tetragonal CuGaGe2P4 (100) (I-4); ML-DFT-r2SCAN; E_surf: 1.01 J/m^2
PbTi on amorphous ZrO2; ML-DFT-r2SCAN (remark: a learned potential made the glass); unrelaxed work of separation: 1.44 J/m^2
Fm-3m KCl(110) on Pnma CaH2(100); ML-r2SCAN+rVV10 with HSE06 band edges; VBO (KCl relative to CaH2): -2.65 eV
monoclinic BiGaIr2S6 (P21/m), Ir-site Mn; ML-r2SCAN with HSE06 band edges (remark: further charges may be stable); (0/-) level relative to the valence band maximum: 0.52 eV
Fm-3m Ca(111) on R-3m CdCl2(0001); ML-r2SCAN+rVV10 (remark: this method failed a lab check); work of separation: 1.49 J/m^2
Pt2MnGe (Cmcm), (112) surface; ML-DFT-r2SCAN; workfunction: 4.77 eV
hexagonal palladium silicide (0001)/rhombohedral boron(01-12) interface; ML-r2SCAN+rVV10 with HSE06 band edges (remark: this method failed a lab check); electron Schottky barrier: 1.59 eV
orthorhombic potassium pentasulfide (Pnma); ML-DFT-r2SCAN; optical dielectric constant: 3.76
a-SiO2/a-HfO2 heterostructure with a ternary oxide interlayer of 50 cation% Ta and 50 cation% V; ML-DFT-r2SCAN (remark: a learned potential made the glass; this method failed a lab check; the HfO2 is largely crystalline); threshold voltage shift: -0.288 V
cubic cobalt disilicide (110)/orthorhombic platinum dioxide (110) stack; ML-r2SCAN+rVV10 (remark: this method failed a lab check); work of separation: 3.59 J/m^2
tetragonal K8Ta7MoO23N (P4mm); ML-DFT-r2SCAN; CBM effective mass: 0.52 m₀
orthorhombic BiAlO3 (100) (Pnma), from the bulk band edges; ML-DFT-r2SCAN; ionization potential (IP): 6.01 eV
1L α-In2Se3 (tetrahedral indium down) supported on lead(100); ML-r2SCAN+rVV10 with HSE06 band edges (remark: this method failed a lab check); electron Schottky barrier: 0.16 eV
cyclododecasulfur (sulfur), (211) slab; ML-DFT-r2SCAN; E_ads of H2O (r2SCAN): -0.56 eV
triclinic C8H7LiO2P (P-1); ML-DFT-HSE06; predicted band gap Eg: 4.35 eV
Ti4P3 on InP(001); ML-r2SCAN with HSE06 band edges (remark: this method failed a lab check); electron Schottky barrier: 0.39 eV